Crystal  Symmetry  System  Theory  Result
hexagonal magnesium beryllium oxide MgBeO2  P63mc, no. 186  -  ML-r2SCAN shifted to the HSE06 gap  direct optical absorption onset E_onset at 1 μm⁻¹ 6.5 eV
Sc2O2(O2)  C2/m  at 300 K  ML-DFT-r2SCAN  four-phonon scattering as a percentage of all scattering of heat-carrying phonons 3.6
triclinic LuInPClO8  P-1, no. 2  -  ML-DFT-r2SCAN  vibrational Helmholtz free energy at 1000 K -189 meV per atom
rhombohedral Cr2SeO2F  R3, no. 146  -  ML-DFT-r2SCAN  vibrational Helmholtz free energy at 1000 K -235 meV per atom